Rough figures, taken from calculations and perturbed at random

o-HfO2 (No. 29), C atom occupying an O lattice site paired with a C atom occupying an O lattice site / approximate DFT-HSE06 (remark: a level of C_O–C_O may be missing) / binding energy (positive if they attract) (C_O(-1) + C_O(-1) → C_O–C_O(-2)): 2.66 eV